Estimated by a model fitted to DFT

Crystal, Theory, Remark, Work of separation [J/m²]
rhombohedral Al₂O₃(0001) covered by trigonal Tm₂O₂S(0001), ML-estimated r²SCAN+rVV10, -, 1.3
tetragonal HgCdTe₂(112) [zincblende (110)] covered by cubic LaZn(110), ML-estimated r²SCAN+rVV10, this method failed a lab check: work of separation, 1.6